# Learned estimates of DFT results for possibly hypothetical materials

A neutral missing carbon atom (v$_{\mathrm{C}}$) in ScTi$_{3}$Be$_{6}$Ni$_{3}$C$_{7}$ (P3m1, trigonal) (C-rich limit) was studied in ML-r2SCAN, where its E$_{form}$ equals 0.81 eV. A neutral missing oxygen atom (v$_{\mathrm{O}}$) in Ba$_{2}$MgMnO$_{5}$ (Pmc2$_{1}$, orthorhombic) (O-rich limit) was studied in ML-r²SCAN+U, where its E$_{form}$ equals 2.65 eV. Within ML-PBEsol, a neutral missing barium atom (v$_{\mathrm{Ba}}$) in BaAgGe (P6$_{3}$/mmc, hexagonal) (Ba-rich limit) is found to have an E$_{form}$ of 3.49 eV. Within ML-r2SCAN, a neutral Sc vacancy in Sc3GaC (Pm-3m) (Sc-rich) is found to have an E$_{form}$ of 4.27 eV. A neutral missing calcium atom (v$_{\mathrm{Ca}}$) in CaPd$_{2}$GeSi (I4mm, tetragonal) (Ca-rich limit) was studied in ML-r2SCAN, where its E$_{form}$ equals 3.65 eV. Within ML-r2SCAN, a neutral missing oxygen atom (v$_{\mathrm{O}}$) in CuGaO$_{2}$ (copper gallium oxide) (P6$_{3}$/mmc, hexagonal) (O-rich limit) is found to have an E$_{form}$ of 4.86 eV. A neutral missing indium atom (v$_{\mathrm{In}}$) in In$_{4}$P$_{3}$S (I-42m, tetragonal) (In-rich limit) was studied in ML-r²SCAN+rVV10, where its E$_{form}$ equals -0.37 eV. Within ML-r2SCAN, a neutral missing palladium atom (v$_{\mathrm{Pd}}$) in MnPdRhSn (F-43m, cubic) (Pd-rich limit) is found to have an E$_{form}$ of 0.72 eV. Within ML-r2SCAN, a neutral N vacancy in InGa5N4 (R3m) (N-rich) is found to have an E$_{form}$ of 1.70 eV. Within ML-r2SCAN, a neutral missing platinum atom (v$_{\mathrm{Pt}}$) in Pt$_{4}$W$_{6}$SN (P3m1, trigonal) (Pt-rich limit) is found to have an E$_{form}$ of 1.85 eV. Within ML-r²SCAN+U, a neutral missing manganese atom (v$_{\mathrm{Mn}}$) in RbMnP$_{3}$O$_{9}$ (Pnma, orthorhombic) (Mn-rich limit) is found to have an E$_{form}$ of 6.53 eV. Within ML-r²SCAN+rVV10, a neutral missing tellurium atom (v$_{\mathrm{Te}}$) in Ca$_{5}$As$_{2}$Te$_{2}$ (Cmcm, orthorhombic) (Te-rich limit) is found to have an E$_{form}$ of 4.40 eV. Within ML-r2SCAN, a neutral missing strontium atom (v$_{\mathrm{Sr}}$) in SrGe$_{2}$O$_{5}$ (Pbam, orthorhombic) (Sr-rich limit) is found to have an E$_{form}$ of 11.06 eV. Within ML-r2SCAN, a neutral missing carbon atom (v$_{\mathrm{C}}$) in YNb$_{7}$Si$_{4}$Ge$_{28}$C$_{40}$ (Immm, orthorhombic) (C-rich limit) is found to have an E$_{form}$ of -0.20 eV. Within ML-r2SCAN, a neutral missing oxygen atom (Va$_{\mathrm{O}}$) in VO (vanadium monoxide) (Cmcm, orthorhombic) (O-rich limit) is found to have an E$_{form}$ of 5.85 eV. Within ML-r²SCAN+rVV10, a neutral missing oxygen atom (Va$_{\mathrm{O}}$) in wakefieldite (yttrium orthovanadate) (O-rich limit) is found to have an E$_{form}$ of 5.84 eV. A neutral missing oxygen atom (v$_{\mathrm{O}}$) in MgBaTi$_{2}$O$_{6}$ (R3, rhombohedral) (O-rich limit) was studied in ML-r2SCAN, where its E$_{form}$ equals 5.95 eV. A neutral missing nitrogen atom (v$_{\mathrm{N}}$) in ZnCr$_{7}$N$_{8}$ (P4/mmm, tetragonal) (N-rich limit) was studied in ML-r2SCAN, where its E$_{form}$ equals 0.62 eV. Within ML-r²SCAN+rVV10, a neutral Al vacancy in AgMn2AlTe4 (I-42m) (Al-rich) is found to have an E$_{form}$ of 3.47 eV. A neutral missing iron atom (v$_{\mathrm{Fe}}$) in FeSi$_{4}$As$_{4}$ (P1, triclinic) (Fe-rich limit) was studied in ML-r2SCAN, where its E$_{form}$ equals 2.93 eV. Within ML-r²SCAN+U, a neutral missing oxygen atom (v$_{\mathrm{O}}$) in MgFe$_{2}$PtO$_{6}$ (R3, rhombohedral) (O-rich limit) is found to have an E$_{form}$ of 3.06 eV. Within ML-r2SCAN, a neutral missing oxygen atom (v$_{\mathrm{O}}$) in K$_{3}$LaIr$_{6}$O$_{19}$ (R3, rhombohedral) (O-rich limit) is found to have an E$_{form}$ of 0.20 eV. A neutral missing titanium atom (v$_{\mathrm{Ti}}$) in Ti$_{3}$CdN (Pm-3m, cubic) (Ti-rich limit) was studied in ML-r2SCAN, where its E$_{form}$ equals 2.19 eV. Within ML-r2SCAN, a neutral missing tantalum atom (v$_{\mathrm{Ta}}$) in NpTaAu$_{2}$ (Fm-3m, cubic) (Ta-rich limit) is found to have an E$_{form}$ of 0.66 eV. A neutral Mg vacancy in Mg6GaSi2 (P-3m1) (Mg-rich) was studied in ML-r2SCAN, where its E$_{form}$ equals 0.63 eV. A neutral missing oxygen atom (Va$_{\mathrm{O}}$) in Sc$_{14}$V$_{2}$Sb$_{3}$Au$_{3}$O$_{10}$ (I4/mmm, tetragonal) (O-rich limit) was studied in ML-r2SCAN, where its E$_{form}$ equals 6.43 eV. A neutral missing tungsten atom (v$_{\mathrm{W}}$) in WO$_{2}$ (tungsten dioxide) (C2/c, monoclinic) (W-rich limit) was studied in ML-r²SCAN+rVV10, where its E$_{form}$ equals 2.53 eV. Within ML-r2SCAN, a neutral missing niobium atom (v$_{\mathrm{Nb}}$) in Sc$_{4}$NbB$_{5}$ (P4/mmm, tetragonal) (Nb-rich limit) is found to have an E$_{form}$ of 3.52 eV. A neutral missing silver atom (v$_{\mathrm{Ag}}$) in Cs$_{2}$La$_{24}$Ga$_{6}$Ag$_{5}$ (C2/c, monoclinic) (Ag-rich limit) was studied in ML-r2SCAN, where its E$_{form}$ equals 0.91 eV. A neutral missing terbium atom (v$_{\mathrm{Tb}}$) in TbSc$_{2}$Ta$_{2}$ (I4/mmm, tetragonal) (Tb-rich limit) was studied in ML-r2SCAN, where its E$_{form}$ equals 2.70 eV. A neutral missing lanthanum atom (v$_{\mathrm{La}}$) in LaCo$_{6}$Ga$_{6}$ (Immm, orthorhombic) (La-rich limit) was studied in ML-r2SCAN, where its E$_{form}$ equals 2.33 eV. A neutral missing tellurium atom (v$_{\mathrm{Te}}$) in ordered GeTe$_{0.25}$Se$_{0.75}$ (R3m, rhombohedral) (Te-rich limit) was studied in ML-r²SCAN+rVV10, where its E$_{form}$ equals 1.59 eV.